# Predictions of a model fitted to DFT (not first-principles results)

At the ML-HSE06 + SOC level, the interface of In0.125Al0.625Ga0.25As0.4375P0.5625 with AlxGa1−xAs (x = 0.25), pseudomorphic on GaAs(001) (remark: this method failed a lab check) shows a conduction-band offset (Al0.25Ga0.75As minus In0.125Al0.625Ga0.25As0.4375P0.5625) of 0.10 eV.